Properties predicted by machine learning (not first-principles results).

[ML-r²SCAN+rVV10] tetragonal TiAl3(001)/cubic Si(110) junction (remark: this method failed a lab check): W_sep = 2.95 J/m²
[ML-r²SCAN+rVV10] P42/mnm MoO2(101) on I-42d SiO2(001) (remark: this method failed a lab check): W_sep = 2.68 J/m²
[ML-r²SCAN+rVV10] WC-type MoP(10-10)/tetragonal RbAlF4(001) junction (remark: this method failed a lab check): W_sep = 0.22 J/m²
[ML-r²SCAN+rVV10] cubic RuAl(100)/tetragonal SrTiN2(001) junction (remark: this method failed a lab check): W_sep = 2.49 J/m²
[ML-r²SCAN+rVV10] hexagonal GdInO3(11-20)/tetragonal Ca4As2O(001) junction (remark: this method failed a lab check): W_sep = 1.37 J/m²
[ML-r²SCAN+rVV10] trigonal Ag2F(01-11)/rhombohedral RbYS2(10-14) junction (remark: this method failed a lab check): W_sep = 1.05 J/m²
[ML-r²SCAN+rVV10] sulvanite-type Cu3TaTe4(110)/emplectite BiCuS2(001) junction (remark: this method failed a lab check): W_sep = 0.56 J/m²
[ML-r²SCAN+rVV10] fcc Pt(100)/tetragonal CuGaTe2(110) junction (remark: this method failed a lab check): W_sep = 2.54 J/m²